| Formula | Symmetry | System | Theory | Remark | Result |
|---|---|---|---|---|---|
| amorphous Ta57N43 oxide | - | - | ML-r2SCAN+rVV10 | a learned potential made the glass | gravimetric density 6.1 g/cm^3 |
| Mn12Sn5O21(SO3) | P1 | (001) surface | ML-DFT-r2SCAN | - | surface formation energy 0.7 J/m² |
| ZnCd3S4 | P-43m | - | ML-r2SCAN+rVV10, quasi-harmonic to first order | - | r²SCAN orientation-averaged coefficient of linear thermal expansion at 300 K 4 10⁻⁶/K |
| Ge2SN2 | Cmc21 | V_Ge, in the growth limit that most favours this defect | ML-r2SCAN with HSE06 band edges | further charges may be stable | defect formation enthalpy with the Fermi energy at midgap 5.7 eV |
| BaSi2O5 (100)/SrCl2 (111) heterojunction, fit 3 | - | - | ML-r2SCAN+rVV10 with HSE06 band edges | - | ΔEv (BaSi2O5 relative to SrCl2) 1.8 eV |
| Ba8LaPt6 | P-43m | - | ML-DFT-r2SCAN | - | formation energy -0.8 eV atom⁻¹ |
| Ni5Pd7 | C2/m | neutral V_Ni, Ni-rich chemical potentials | ML-DFT-r2SCAN | - | formation enthalpy 1.0 eV |
| a-SiO2/(Dy,Na)Ox/a-HfO2 (Dy:Na = 50:50 in the interlayer) | - | - | ML-DFT-r2SCAN | a learned potential made the glass; this method failed a lab check; the HfO2 is largely crystalline | Vth shift -1.08 V |
| Mn2Ge2C | I4mm | - | ML-DFT-r2SCAN | - | average linear thermal expansivity at T = 300 K 14 10⁻⁶/K |
| C5A3 (Ca5Al6O14) | - | - | ML-DFT-r2SCAN | - | estimated band gap Eg 4.8 eV |
| non-crystalline Ge0.25As0.26Te0.12Se0.37 | - | - | an ML model of a learned potential | - | specific mass 4.5 g/cm^3 |
| In0.8125Ga0.1875As/In0.375Ga0.625As0.875Sb0.125 interface (substrate: InP(001)) | - | - | ML-HSE06 with spin–orbit coupling | this method failed a lab check | ΔEv (In0.8125Ga0.1875As relative to In0.375Ga0.625As0.875Sb0.125) -0.1 eV |